Neural-network predictions for possibly hypothetical materials (not calculations).

1. amorphous Si₀.₇₂B₀.₁₈Al₀.₁OxNy (N/(N+O) = 0.46): ML-r2SCAN with HSE06's shift (remark: a learned potential made the glass; this method failed a lab check) predicted Tauc gap energy ET 5.2 eV
2. Mo3As8PS6 (P-1): ML-HSE06 predicted band-gap energy 1.3 eV
3. Fm-3m Au(111) on Pnma BiF3(101): ML-r2SCAN+rVV10 with HSE06 band edges (remark: this method failed a lab check) Schottky barrier height for electrons 2.0 eV
4. ScAg2Pt5 (I4/mmm), (114) surface: ML-RPBE RPBE Ead(OH) -0.2 eV
5. Pt₈IrLa₃ (R3m): ML-r2SCAN ħω_p 3.0 eV
6. (101)-oriented Al₃ReNb₄ surface (I4/mcm): ML-r2SCAN surface energy σ 2.4 J/m²
7. Y2Au4Ga3Sc (P-4m2), neutral Sc vacancy, Sc-rich: ML-r2SCAN E_f 2.4 eV
8. cubic InAs(111)A/tetragonal Y₂Ge₂O₇(001), coincidence cell 2: ML-r2SCAN+rVV10 (remark: this method failed a lab check) work of separation W_sep 0.9 J/m²
9. In₂S (P-3m1): ML-r2SCAN+rVV10 modulus of rigidity 17 GPa
10. fcc Al(100)/cubic TmMg(100): ML-r2SCAN+rVV10 (remark: this method failed a lab check) work of separation W_sep 2.6 J/m²
11. (111)-oriented Sn₂AuV₉ surface (Fm-3m): ML-PBEsol WF 4.2 eV
12. (001)-oriented PdHo₂BaO₅ surface (Pnma): ML-r2SCAN (remark: 4f levels left out) ionization potential 4.3 eV
13. (01-12)-oriented WZr₃Hf₄N₈ surface (R-3m): ML-RPBE RPBE Ead(CO) -1.7 eV
14. InAl2As3 (Cc), Al on In's site, in the growth that favours it most: ML-r2SCAN+rVV10 with HSE06 band edges (remark: further charges may be stable) defect formation energy at mid-gap 0.0 eV
15. (010)-oriented HgSmCsTe₃ surface (Cmcm): ML-r2SCAN (remark: 4f levels left out) ionization potential 2.9 eV
16. tetragonal CaO₂(001)/orthorhombic CaSc₂O₄(001) heterojunction: ML-r2SCAN+rVV10 with HSE06 band edges ΔEv (CaO₂ relative to CaSc₂O₄) 0.1 eV
17. Ag(110)–1L GeSe interface: ML-r2SCAN+rVV10 with HSE06 band edges (remark: this method failed a lab check) Schottky barrier height for electrons 0.7 eV
18. AlInFe₂Mn₂W₂ (P-4m2): ML-r2SCAN ħω_p 2.5 eV
19. La3YSb2 (Ibam): ML-r2SCAN+rVV10 predicted band-gap energy 0.0 eV
20. GaLu₅S₉ (P-1), F_S center, at the chemical potential limit most favorable to the defect: ML-r2SCAN with HSE06 band edges (remark: further charges may be stable) defect formation energy at mid-gap 1.1 eV
21. (111)-oriented RbLiN₂O₆ surface (P2₁2₁2₁): ML-r2SCAN surface energy σ 0.2 J/m²
22. Si₀.₇₅Ge₀.₁₅₆₂₅Sn₀.₀₉₃₇₅/Si₁₋ₓGeₓ (x = 0.21875) heterostructure grown on Si(001): ML-HSE06 + spin-orbit coupling (remark: this method failed a lab check) ΔEc (Si₀.₇₈₁₂₅Ge₀.₂₁₈₇₅ relative to Si₀.₇₅Ge₀.₁₅₆₂₅Sn₀.₀₉₃₇₅) 0.1 eV
23. Ca₀.₅Pb₀.₅Zr₀.₅Hf₀.₅O₃/BaₓPb₁₋ₓSnO₃ (x = 0.5) heterostructure grown on YInO₃(001): an ML model of a dielectric-dependent hybrid + spin-orbit coupling (remark: this method failed a lab check) ΔEv (Ca₀.₅Pb₀.₅Zr₀.₅Hf₀.₅O₃ relative to Ba₀.₅Pb₀.₅SnO₃) 1.0 eV
24. Ti3S4 (Cmmm): ML-r2SCAN electron-phonon resistivity at 300 K 57 μΩ-cm
25. HgTl₂CsI₅ (I4/mcm): ML-r2SCAN+rVV10 E_f -0.8 eV per atom
26. (001)-oriented Ir₂Cu₃Sc surface (P2₁/m): ML-r2SCAN WF 4.6 eV
27. ZnNiTa (Cmcm), Zn_Ni + Ni_Zn antisite pair, charge: 0: ML-r2SCAN swap energy ΔE_swap for two nearby atoms 0.7 eV
28. (010)-oriented CuCaO₂ surface (P2₁/c): ML-r2SCAN ΔE_ads(CO) at the r²SCAN level -1.0 eV
29. Li₃PO₄(110) (lithiophosphate structure)/Ni(001) interface: ML-r2SCAN+rVV10 with HSE06 band edges Schottky barrier height for electrons 4.4 eV
30. NiSi₂(111)–1L WSe₂ interface: ML-r2SCAN+rVV10 work per unit area to rigidly separate the interface 0.4 J/m²
31. In₀.₁₈₇₅Al₀.₁₂₅Ga₀.₆₈₇₅As/CdₓMg₁₋ₓS (x = 0.125) heterostructure grown on GaAs(001): ML-HSE06 + spin-orbit coupling (remark: this method failed a lab check) ΔEv (In₀.₁₈₇₅Al₀.₁₂₅Ga₀.₆₈₇₅As relative to Cd₀.₁₂₅Mg₀.₈₇₅S) 2.4 eV
32. amorphous Hf₀.₅Ga₀.₄₄Ba₀.₀₆OxNy (N/(N+O) = 0.08): ML-r2SCAN (remark: a learned potential made the glass) DC dielectric constant 16